A fitted model's guesses for materials that may not exist

Y3Bi2O5F9 (space group C2/m)
functional: ML-DFT-HSE06
optical permittivity ε_opt: 3.15

Pm-3m YMg(110) on Pm-3m BaZrO3(100), fit 2
functional: ML-r2SCAN+rVV10 with HSE06 band edges
remark: this method failed a lab check
n-SBH: 0.33 eV

Pd3Sn on InAs(110)
functional: ML-DFT-r2SCAN
energy per unit interface area: 0.53 J/m^2

La3PuAl7 (space group Cmcm)
functional: ML-DFT-r2SCAN
predicted band gap: 0.00 eV

Pm-3m SmRh(110) on R3m InGaZnO4(11-20)
functional: ML-r2SCAN+rVV10 with HSE06 band edges
remark: this method failed a lab check; 4f levels left out
n-SBH: -0.15 eV

Ga2BeGeN4 (space group Pc, no. 7)
functional: ML-r2SCAN+rVV10
mean κ_lat at room temperature with no phonon–isotope scattering (r2SCAN phonon BTE): 80 W/m·K

In(101) on MnP-structured PtSi(011)
functional: ML-r2SCAN+rVV10
remark: this method failed a lab check
ideal work of separation: 1.62 J/m^2

Pd6Sn2Ni2Yb (space group C2/m, no. 12)
functional: ML-DFT-r2SCAN
G: 41.1 GPa

ZnCd2Rb3F9 (space group P-3m1, no. 164)
functional: ML-DFT-r2SCAN
effective mass of electrons: 0.47 m0

WPdSrO6 (space group P312, no. 149)
functional: ML-DFT-r2SCAN
r2SCAN electronic dielectric constant: 5.18

melt-quenched amorphous HfMo (atomic ratio Hf:Mo = 50:50, ρ = 2.604 g/cm³)
functional: ML-r2SCAN+rVV10
remark: a learned potential made the glass
energy of formation: 0.24 eV per atom

NaNpO2(TeO3) (space group P63/mmc)
functional: ML-r2SCAN and HSE06
static dielectric constant κ: 10.5

PtCoMn4 (space group P42/mmc, no. 131), (110) slab
functional: ML-DFT-r2SCAN
γ_surf: 1.93 J/m^2

glassy Si–As–Sb–Se (21 at.% Si, 24 at.% As, 11 at.% Sb and 44 at.% Se)
functional: ML-r2SCAN+rVV10
remark: a learned potential made the glass
modulus of elasticity in tension: 18.3 GPa

As2Te3 (space group R-3m, no. 166), (0001) slab, from the bulk band edges
functional: ML-r2SCAN+rVV10
valence band maximum below the vacuum level: 4.77 eV

UNb6Zn6Ag3 (space group Fm-3m), (111) surface
functional: an ML model of the study of adsorption in HSE06+D4 (starting from r2SCAN's structures)
H* adsorption energy ΔE_ads (hybrid DFT, HSE06+D4): -1.14 eV

Al8Cr3O15 (space group F-43m)
functional: ML-r2SCAN+U
effective mass of electrons: 9.5 m0

Ti2Nb2Cu3Au (space group Pmmm)
functional: ML-DFT-r2SCAN
unscreened plasma frequency: 4.22 eV

TlSr4InTa2O12 (space group I41/a)
functional: ML-DFT-HSE06
predicted band gap: 4.26 eV

AuLa6N5 (space group C2/m, no. 12)
functional: ML-r2SCAN+rVV10
bulk modulus K: 110 GPa

NaP5 (space group Pnma), (001) surface
functional: ML-DFT-r2SCAN
valence band maximum below the vacuum level: 4.42 eV

Gd2TeMo2O12 (space group R3c), at 300 K
functional: ML-DFT-r2SCAN
phonon thermal conductivity of the isotopically pure crystal: 1.62 W/m·K

Ra5(AsO4)3F (space group P63/m), F migration by the vacancy mechanism, charge: -1, path: the easiest
functional: ML-HSE06 on a learned potential's paths
migration energy ΔE_m: 0.59 eV

monolayer phosphorene on Cu(110)
functional: ML-r2SCAN+rVV10
unrelaxed work of adhesion: 1.67 J/m^2

SnSe (space group Fm-3m, no. 225), tin vacancy migration, ion charge: 2, path: the easiest
functional: ML-r2SCAN on a learned potential's paths
migration energy ΔE_m: 1.09 eV

R-3m RbHoO2(0001) on Fm-3m ThO2(111)
functional: ML-r2SCAN+rVV10 with HSE06 band edges
remark: 4f levels left out
valence-band offset (film minus the substrate): 4.54 eV

glassy indium tin zinc oxide (In0.71Sn0.18Zn0.11O1.535)
functional: ML-r2SCAN+rVV10
remark: a learned potential made the glass
energy of formation: -1.75 eV per atom

glassy Lu–W–P (25 at.% Lu, 20 at.% W and 55 at.% P)
functional: ML-DFT-r2SCAN
remark: a learned potential made the glass; the modulus is about 15% above a fully relaxed glass's
modulus of elasticity in tension: 117 GPa

GaWFe2Hf2 (space group Pmc21, no. 26)
functional: ML-DFT-r2SCAN
bulk modulus K: 157 GPa

amorphous Ti75Zr25 oxide
functional: ML-r2SCAN with HSE06's shift
remark: a learned potential made the glass; this method failed a lab check
predicted Tauc bandgap E_g: 4.09 eV

RuKCsCl2F4 (space group Pmmm, no. 47)
functional: ML-DFT-HSE06
predicted band gap: 2.38 eV

La3PN2 (space group Pmmn, no. 59), (011) slab, from the bulk band edges
functional: ML-DFT-r2SCAN
valence band maximum below the vacuum level: 2.57 eV